{"compound": "Cd3Nb deposited on amorphous Al2O3", "method": "ML-DFT-r2SCAN", "remark": "a learned potential made the glass; this method failed a lab check", "eWF [eV]": 3.85}
{"compound": "crystalline WZrC2 on amorphous HfO2", "method": "ML-DFT-r2SCAN", "remark": "a learned potential made the glass; this method failed a lab check", "eWF [eV]": 4.00}
{"compound": "crystalline WGaN2 deposited on amorphous HfO2", "method": "ML-DFT-r2SCAN", "remark": "a learned potential made the glass; this method failed a lab check", "eWF [eV]": 4.21}
{"compound": "Pb3W deposited on amorphous HfSiO4", "method": "ML-DFT-r2SCAN", "remark": "a learned potential made the glass; this method failed a lab check", "eWF [eV]": 4.25}
{"compound": "InZr deposited on amorphous HfO2", "method": "ML-DFT-r2SCAN", "remark": "a learned potential made the glass; this method failed a lab check", "eWF [eV]": 3.65}
{"compound": "AlAu on amorphous Al2O3", "method": "ML-DFT-r2SCAN", "remark": "a learned potential made the glass; this method failed a lab check", "eWF [eV]": 4.04}
{"compound": "crystalline TaVN2 on amorphous Al2O3", "method": "ML-DFT-r2SCAN", "remark": "a learned potential made the glass; this method failed a lab check", "eWF [eV]": 3.42}
{"compound": "largely disordered Re3Ca deposited on amorphous SiO2", "method": "ML-DFT-r2SCAN", "remark": "a learned potential made the glass; this method failed a lab check", "eWF [eV]": 3.17}
{"compound": "ZrRh deposited on amorphous HfSiO4", "method": "ML-DFT-r2SCAN", "remark": "a learned potential made the glass; this method failed a lab check", "eWF [eV]": 4.04}
{"compound": "Pd3Nb deposited on amorphous Al2O3", "method": "ML-DFT-r2SCAN", "remark": "a learned potential made the glass; this method failed a lab check", "eWF [eV]": 4.60}
{"compound": "crystalline Mo3YN4 deposited on amorphous Al2O3, with 4.5 interfacial O atoms per nm²", "method": "ML-DFT-r2SCAN", "remark": "a learned potential made the glass; this method failed a lab check", "eWF [eV]": 4.94}
{"compound": "WV deposited on amorphous ZrO2", "method": "ML-DFT-r2SCAN", "remark": "a learned potential made the glass; this method failed a lab check", "eWF [eV]": 3.97}
{"compound": "Pt3Sn deposited on amorphous HfO2, with 4.5 interfacial O atoms per nm²", "method": "ML-DFT-r2SCAN", "remark": "a learned potential made the glass; this method failed a lab check", "eWF [eV]": 5.66}
{"compound": "crystalline Nb3YN4 deposited on amorphous Al2O3", "method": "ML-DFT-r2SCAN", "remark": "a learned potential made the glass; this method failed a lab check", "eWF [eV]": 3.67}
{"compound": "largely disordered LaRe on amorphous HfO2 with 4.5 O/nm² between them", "method": "ML-DFT-r2SCAN", "remark": "a learned potential made the glass; this method failed a lab check", "eWF [eV]": 3.31}
{"compound": "crystalline MoTaN2 deposited on amorphous ZrO2, with 2 interfacial O atoms per nm²", "method": "ML-DFT-r2SCAN", "remark": "a learned potential made the glass; this method failed a lab check", "eWF [eV]": 3.98}
{"compound": "crystalline V3TaN4 deposited on amorphous Al2O3", "method": "ML-DFT-r2SCAN", "remark": "a learned potential made the glass; this method failed a lab check", "eWF [eV]": 3.53}
{"compound": "crystalline Mo3AlC4 deposited on amorphous HfSiO4", "method": "ML-DFT-r2SCAN", "remark": "a learned potential made the glass; this method failed a lab check", "eWF [eV]": 4.30}
{"compound": "largely disordered Cr3Ca deposited on amorphous ZrO2", "method": "ML-DFT-r2SCAN", "remark": "a learned potential made the glass; this method failed a lab check", "eWF [eV]": 3.52}
{"compound": "Re3Nb deposited on amorphous Al2O3", "method": "ML-DFT-r2SCAN", "remark": "a learned potential made the glass; this method failed a lab check", "eWF [eV]": 4.05}
{"compound": "La3Si deposited on amorphous HfO2, with 7 interfacial O atoms per nm²", "method": "ML-DFT-r2SCAN", "remark": "a learned potential made the glass; this method failed a lab check", "eWF [eV]": 3.30}
{"compound": "crystalline Zr3TaN4 deposited on amorphous ZrO2", "method": "ML-DFT-r2SCAN", "remark": "a learned potential made the glass; this method failed a lab check", "eWF [eV]": 3.73}
{"compound": "crystalline ZrAlN2 deposited on amorphous ZrO2", "method": "ML-DFT-r2SCAN", "remark": "a learned potential made the glass; this method failed a lab check", "eWF [eV]": 3.52}
{"compound": "Mg3Fe deposited on amorphous ZrO2", "method": "ML-DFT-r2SCAN", "remark": "a learned potential made the glass; this method failed a lab check", "eWF [eV]": 3.50}
{"compound": "largely disordered NiZr on amorphous SiO2", "method": "ML-DFT-r2SCAN", "remark": "a learned potential made the glass; this method failed a lab check", "eWF [eV]": 3.56}
{"compound": "Pt3Ga deposited on amorphous HfO2, with 7 interfacial O atoms per nm²", "method": "ML-DFT-r2SCAN", "remark": "a learned potential made the glass; this method failed a lab check", "eWF [eV]": 5.94}
{"compound": "InTi deposited on amorphous ZrO2", "method": "ML-DFT-r2SCAN", "remark": "a learned potential made the glass; this method failed a lab check", "eWF [eV]": 3.83}
{"compound": "CaRu deposited on amorphous Al2O3", "method": "ML-DFT-r2SCAN", "remark": "a learned potential made the glass; this method failed a lab check", "eWF [eV]": 3.30}
{"compound": "crystalline Cu3Ni on amorphous HfO2", "method": "ML-DFT-r2SCAN", "remark": "a learned potential made the glass; this method failed a lab check", "eWF [eV]": 4.50}
{"compound": "Ir3Ag deposited on amorphous HfO2, with 7 interfacial O atoms per nm²", "method": "ML-DFT-r2SCAN", "remark": "a learned potential made the glass; this method failed a lab check", "eWF [eV]": 5.76}
{"compound": "crystalline Ta3V deposited on amorphous ZrO2", "method": "ML-DFT-r2SCAN", "remark": "a learned potential made the glass; this method failed a lab check", "eWF [eV]": 3.68}
{"compound": "largely disordered TiCa on amorphous HfO2", "method": "ML-DFT-r2SCAN", "remark": "a learned potential made the glass; this method failed a lab check", "eWF [eV]": 3.34}